Compound & Method & Remark & Valence offset (film less substrate) [eV] \\
\hline
Fd-3m MgIn2S4(100) on P-31m BaSb2O6(10-11), fit 2 & ML-r²SCAN+rVV10 with HSE06 band edges & - & 2.03 \\
Ba$_2$ZnN$_2$(001)/cubic gallium nitride (110) & ML-r²SCAN+rVV10 with HSE06 band edges & - & 1.28 \\
R-3 MgPdF6(0001) on P3121 AlAsO4(0001) & ML-r²SCAN+rVV10 with HSE06 band edges & - & -1.84 \\
indium antimonide (110)/cubic germanium telluride (100) & ML-r²SCAN+rVV10 with HSE06 band edges & - & -0.25 \\
La$_2$TiO$_5$(001)/Cu$_3$VS$_4$(100) & ML-r²SCAN+rVV10 with HSE06 band edges & - & -1.28 \\
zinc aluminum telluride (100)/RbDyS$_2$(11-20), lattice match 2 & ML-r²SCAN+rVV10 with HSE06 band edges & 4f levels left out & -0.51 \\
SiGe(110)/BaMg$_2$Bi$_2$(0001) & ML-r²SCAN+rVV10 with HSE06 band edges & - & -0.16 \\
lithium fluoride (100)/potassium tetrachloropalladate(II) (111) & ML-r²SCAN+rVV10 with HSE06 band edges & - & -2.51 \\
indium(I) bromide (010)/strontium titanate (100), lattice match 2 & ML-r²SCAN+rVV10 with HSE06 band edges & - & 2.52 \\
hexagonal molybdenum ditelluride (0001)/chromia(0001) & ML-r²SCAN+rVV10 with HSE06 band edges & - & 1.15 \\
yttrium fluoride (101)/magnesium telluride (10-10) & ML-r²SCAN+rVV10 with HSE06 band edges & - & -5.76 \\
SrBi$_2$O$_4$(100)/strontium dialuminate (100) & ML-r²SCAN+rVV10 with HSE06 band edges & - & 0.94 \\